Surrogate-model predictions

Crystal & Method & Remark & Work of separation [J/m2] \\
\hline
TiRe (110) (Pm-3m)/Ni3Si (111) (Pm-3m) interface & ML-estimated r2SCAN+rVV10 & - & 5.2 \\
Cr2AlC (0001) (P63/mmc)/TiRu (111) (Pm-3m) interface & ML-estimated r2SCAN+rVV10 & - & 4.7 \\
KBr (110) (Fm-3m)/CaZrO3 (001) (Pnma) interface & ML-estimated r2SCAN+rVV10 & - & 0.5 \\
Y (0001)/HfSi2 (101) & ML-estimated r2SCAN+rVV10 & this method has passed no lab check, and failed one on pairs that react & 2.9 \\
Ta (110) (Im-3m)/Pt2Ge (10-11) (P-62m) interface & ML-estimated r2SCAN+rVV10 & - & 4.7 \\
Mo (110) (Im-3m)/LaGa2 (10-12) (P6/mmm) interface & ML-estimated r2SCAN+rVV10 & - & 3 \\
NiMnSb (111) (F-43m)/SrS (100) (Fm-3m) interface & ML-estimated r2SCAN+rVV10 & this method failed a lab check: work of separation & 0.9 \\
YSe (100) (Fm-3m)/CoCr2O4 (100) (Fd-3m) interface & ML-estimated r2SCAN+rVV10 & this method failed a lab check: work of separation & 3.1 \\
Pd2B (010) (Pnnm)/BaAg5 (10-10) (P6/mmm) interface & ML-estimated r2SCAN+rVV10 & - & 2.1 \\
Pm-3m LaCd(110) on P21/m MoTe2(001) & ML-estimated r2SCAN+rVV10 & - & 1.3 \\
Sr3SiO (001) (Pnma)/Sr2SnS4 (100) (Ama2) interface & ML-estimated r2SCAN+rVV10 & - & 1.4 \\
Zr2Si (001) (I4/mcm)/ZrN (100) (Fm-3m) interface & ML-estimated r2SCAN+rVV10 & - & 3.2 \\
Pt3Ge2 (001) (Pnma)/ZnS (10-10) (P63mc) interface & ML-estimated r2SCAN+rVV10 & this method failed a lab check: work of separation & 0.9 \\
Pt2B (0001) (P63/mmc)/ThTe (111) (Pm-3m) interface & ML-estimated r2SCAN+rVV10 & - & 3.9 \\
TmIn3 (100) (Pm-3m)/FeSi (110) (P213) interface & ML-estimated r2SCAN+rVV10 & this method failed a lab check: work of separation & 2.6 \\
P63/mcm Hf5Si3(10-10) on Pm-3m TbZn(100) & ML-estimated r2SCAN+rVV10 & - & 3.1 \\
P6/mmm MgB2(0001) on P-31c Ti3O(10-11) & ML-estimated r2SCAN+rVV10 & - & 7.3 \\
BaAg5 (10-10) (P6/mmm)/CsN3 (110) (I4/mcm) interface & ML-estimated r2SCAN+rVV10 & this method failed a lab check: work of separation & 0.2 \\
HoRh (110) (Pm-3m)/CsAu (110) (Pm-3m) interface & ML-estimated r2SCAN+rVV10 & this method failed a lab check: work of separation & 1.1 \\
Y5Ge3 (0001) (P63/mcm)/KLaS2 (0001) (R-3m) interface & ML-estimated r2SCAN+rVV10 & this method failed a lab check: work of separation & 0.9 \\
I222 Ag2BaSnSe4(010) on I222 Ag2BaSnS4(010) & ML-estimated r2SCAN+rVV10 & - & 0.8 \\
Mo3Te4 (01-12) (R-3)/ZrS3 (001) (P21/m) interface & ML-estimated r2SCAN+rVV10 & this method failed a lab check: work of separation & 0.2 \\
YbIn (100) (Pm-3m)/SrSb2O6 (10-12) (P-31m) interface & ML-estimated r2SCAN+rVV10 & this method failed a lab check: work of separation & 2.7 \\
P63/mmc PtSb(10-10) on P4/nmm BiOI(001) & ML-estimated r2SCAN+rVV10 & this method failed a lab check: work of separation & 0.3 \\